Estimates, from a fitted model

Columns: ML-estimated fundamental gap [eV]; ML-estimated thermal conductivity [W/(m K)]; ML-estimated θ_D [kelvin]; ML-estimated static dielectric constant
CsSbSe2O7 is 4.32 1.68 250 9.8
Li2Nd2SiO6 is 6.07 2.10 490 16.8
PO2F is 8.15 3.27 270 4.01
Zn(Sm19O29)2 is 5.09 2.91 370 18.4
Sr0.999Bi0.002Te0.003Se0.999 is 3.95 6.6 260 9.6
Nd2S0.92Mo0.08O2 is 3.25 4.80 370 15.4
SiI0.05Br3.95 is 5.02 0.77 110 3.80
BaTa2V1.8As0.2O11 is 2.47 2.41 350 27.7
KHf1.08W0.92O6 is 3.61 2.53 360 19.2
Cs2AgSb0.2Bi0.8I2Br4 is 2.19 0.290 130 13.0
AlCeS3 is 2.02 1.29 320 16.5
Ge0.26TePb0.74 is 0.34 1.17 170 307
Ni0.1Mn0.9GeN2 is 2.54 12.4 550 12.2
NdZnAg5Ge2Te9 is 0.49 0.451 170 16.3
Al0.01In0.99CuGeSe4 is 1.46 1.72 220 11.4
Ba0.03Cd0.97Te is 1.56 2.69 160 10.5